ML-HSE06 predicts that N on Te's site in Cu2CdSnTe4 (I-42m) (remark: further charges may be stable) has a (0/−) acceptor level above the valence band of 0.03 eV.
ML-r2SCAN+D3 predicts that a-As-Se-Sb-Te (32 at.% Se, 19 at.% Sb and 14 at.% Te, balance As) (remark: a learned potential made the glass) has an estimated bandgap energy with band tails omitted of 1.32 eV.
ML-r2SCAN+U predicts that trigonal GeAl2O6 (P-31m) has an estimated VBM–CBM gap of 3.09 eV.
ML-r2SCAN+rVV10 predicts that monoclinic MgSiAs2 (C2) (temperature: 300) has an isotope-pure κph at T = 300 K, averaged over directions (BTE, r2SCAN) of 16.6 W/(m K).
ML-r2SCAN+rVV10 predicts that 1L-BiOI on an Au(111) electrode has an unrelaxed work of adhesion of 0.43 J/m^2.
ML-r2SCAN with HSE06 band edges gives the NbPt2/Si(111) metal-semiconductor junction, with interfacial Pt (remark: this method failed a lab check) an Ec − EF at the interface of 0.73 eV.
ML-r2SCAN predicts that tetragonal CuGaIn4Se8 (P-42m) has an isotope-pure κph at T = 300 K, averaged over directions (BTE, r2SCAN) of 3.5 W/(m K).
ML-PBEsol predicts that monoclinic Sr2Ag2In (C2/m) has a bulk modulus of 37.3 GPa.
ML-r2SCAN+rVV10 gives a-SiAlON (26.7 at.% Si, 13.7 at.% Al, 31 at.% O and 28.6 at.% N) (remark: a learned potential made the glass) a density of 2.89 g/cc.
ML-r2SCAN predicts that the tetragonal Mg2PtSi2(1 0 0) surface (P4/mbm) has a specific surface energy of 1.10 J/m^2.
ML-r2SCAN+rVV10 predicts that trigonal Ba6N3H2Cl (P-3m1) has an effective mass of electrons of 0.80 m0.
ML-r2SCAN+rVV10 with HSE06 band edges gives CuZn(110) on ThO2(110) (fluorite structure) an Ec − EF at the interface of 3.17 eV.